Estimates, from a fitted model

# ML-estimated electrical resistivity [μΩ cm]; ML-estimated bulk modulus K [GPa]; ML-estimated temperature of fusion [K]; ML-estimated rigidity modulus [GPa]; ML-estimated room-temperature thermal conductivity [W/(m K)]
CaZnSi is 80 60 1330 42.4 4.1
SrSbPd is 41 60 1422 25.9 20
Ir9 Si4 Tb1 is 140 278 2138 111 7.8
Co$_{21}$Ga$_6$Re$_2$ is 90 191 1346 66 11
CsRe2O6 is 150 140 1486 68 4.0
FePd$_{1.8}$Pt$_{1.2}$ is 19 213 1571 73 42
GdAl$_{1.3}$Si$_{0.7}$ (I4$_1$/amd, no. 141) is 75 83 1676 56 11
Fe$_4$Mo is 90 186 1607 92 14
EuNi$_2$Sb$_2$ is 54 71 1473 33.6 16
K$_2$Pt$_8$Se is 41 138 1513 53 19
Sr$_3$Ni$_4$Ge$_{13}$ is 37 81 1070 37.8 22
Er$_2$LiPb is 76 53 1402 26.6 8.0
CrIr is 18 267 2279 180 49
Zr5(SiSb)2 is 130 118 2165 72 6.8
HfNbTaRuZrC$_5$ is 110 273 2790 165 14
Gd$_6$RhBi$_2$ is 180 53 1475 24.9 3.0
CePtIn$_{3.93}$Zn$_{0.07}$ is 38 77 1267 35.1 21
Lu$_3$Al$_2$Sb$_5$ is 64 65 1461 33.2 11
PbNbO$_3$ is 52 133 1512 53 11
Ca(Sb3Pd)4 is 160 78 968 28.0 5.3
BaNi$_{1.89}$Co$_{0.11}$As$_2$ is 68 66 1406 30.5 13
Mn$_4$SiB$_2$Pd is 170 157 1590 92 10
HfNi$_5$ is 46 195 1737 86 20
Li$_2$Si is 76 35.2 1090 30.2 10